Estimated by a model fitted to DFT

1. cubic MgAu(110) grown on cubic TiW(100) [bcc (100)]: surrogate r2SCAN+rVV10 separation work 2.67 J/m2
2. rhombohedral PdCoO2(0001) grown on rhombohedral RbPrSe2(10-14): surrogate r2SCAN+rVV10 (remark: this method failed a lab check: work of separation) separation work 1.91 J/m2
3. cubic HoS(100) grown on cubic Cu3VS4(100): surrogate r2SCAN+rVV10 (remark: this method failed a lab check: work of separation) separation work 1.21 J/m2
4. Cu(111)/Al-terminated Ta2AlC(0001) (211 MAX type) interface: surrogate r2SCAN+rVV10 (remark: this method has passed no lab check, and failed one on pairs that react) ideal work of separation (W_sep) 3.43 J/m2